Neural-network predictions for possibly hypothetical materials (not first-principles results).

When Ir(100) (Fm$\bar{3}$m) on a SrTiO$_{3}$(100) (Pm$\bar{3}$m) substrate, fit 3 is calculated with ML-r²SCAN+rVV10, the interface dipole Δ is 1.31 eV.
We ran ML-r²SCAN+rVV10 on CsSc(SeO$_{3}$)$_{2}$ (P6$_{3}$mc, #186) and found that its volume is 16.8 Å³/atom.
We ran ML-r²SCAN+rVV10 on P63mc ZnO(11-20) on Aem2 Bi2TeO5(100) and found that its interface dipole Δ is 0.83 eV.
When LiF(001) covered by AgMg(110) is calculated with ML-r²SCAN+rVV10 (remark: this method failed a lab check), the min(W$_{sep}$, 2γ_metal) is 0.334 J m⁻².
When BaIn$_{2}$O$_{4}$ (P4/n, #85) is calculated with ML-DFT-r2SCAN, the estimated band gap volume deformation potential is -2.95 eV.
When CaSnBi$_{2}$ (P4/mmm, #123) is calculated with ML-r²SCAN+rVV10, the DOS at E$_{F}$ is 0.472 per eV per atom.
We ran ML-r²SCAN+U shifted to the HSE06 gap on Fe18RuO22 (P1) and found that its Δn (long-wavelength limit) is 0.098.
We ran ML-r²SCAN+rVV10 with HSE06 band edges on Pm-3m LuPd(110) on P42/nmc HfO2(101) (remark: this method failed a lab check) and found that its p-type barrier height is 4.72 eV.
When PtCo$_{5}$Al$_{4}$ (R$\bar{3}$m, #166) is calculated with ML-DFT-r2SCAN, the volume is 11.7 Å³/atom.
We ran ML-r²SCAN+rVV10 on MoSi$_{2}$(101) covered by Os(0001) (remark: this method failed a lab check) and found that its wetting angle is 76 degrees.
We ran ML-DFT-HSE06 on Cd$_{4}$SnGe$_{2}$SiP$_{8}$ (P1, #1) and found that its estimated direct gap E$_{g}$^dir is 1.79 eV.
When Zn$_{2}$SeS (Cm, #8) is calculated with ML-DFT-r2SCAN, the maximum shear piezoelectric coefficient d is 1.14 pC/N.
When Sc$_{4}$AsS$_{3}$ (Pm$\bar{3}$m, #221) is calculated with ML-r²SCAN+rVV10, the density ρ is 3.97 g/cc.
When BaPd$_{3}$Ga$_{2}$ (P6/mmm, #191) is calculated with ML-DFT-r2SCAN, the −ε$_{1}$/ε$_{2}$ at 633 nm is 0.53.
We ran ML-r²SCAN+U on TlY(CrO$_{4}$)$_{2}$ (R$\bar{3}$, #148) and found that its electron mass m* in the basal (ab) plane is 2.60 m0.
We ran ML-DFT-r2SCAN on silver thioaluminate (I$\bar{4}$2d, #122) and found that its average phonon frequency is 230 cm-1.
We ran ML-DFT-r2SCAN on Li$_{2}$La$_{6}$Mg$_{4}$Cu$_{3}$Ni$_{3}$ (Pm, #6) and found that its ε″ (interband, 5 eV) is 4.79.
When Na$_{8}$Tl$_{3}$Br$_{4}$Cl$_{7}$ (P2$_{1}$, #4) is calculated with ML-r²SCAN+rVV10, the energy separation to the next conduction band is 0.16 eV.
When In5AsP4 (Cmc21) is calculated with ML-r²SCAN+rVV10 shifted to the HSE06 gap, the Δn (long-wavelength limit) is 0.0050.
We ran ML-r²SCAN+SOC on Ge$_{14}$H$_{6}$CoKN$_{2}$O$_{8}$ (I4$_{1}$/a, #88) and found that its valence-band spin-splitting energy is 0.00 meV.
We ran ML-DFT-r2SCAN on FeCoZn$_{6}$ (P4/mmm, #123) and found that its stiffness coefficient c$_{11}$ is 173 GPa.
When IrNiRuZn (Pmmm, #47) is calculated with ML-DFT-r2SCAN, the visible light transmission (VLT) through a 10 nm film is 12.8 %.
We ran ML-DFT-r2SCAN on amorphous Fe50Co32Hf18 (remark: a learned potential made the glass) and found that its mean coordination number ⟨r⟩ is 12.6.
When SrCa2(PO4)2 (P1) is calculated with ML-r²SCAN+U shifted to the HSE06 gap, the ideal PCE at 0.5 μm absorber thickness (direct transitions only) is 0.0 %.